# Predictions of a model fitted to DFT for known or invented materials

Zn2MnSnO6 (Cc) by ML-r2SCAN+U -> modulus of rigidity (G) 75 GPa
ML α-In2Se3 (octahedral In down) contacted by Td-MoTe2 by ML-r2SCAN+rVV10 with HSE06 band edges (remark: this method failed a lab check) -> n-type barrier height -0.2 eV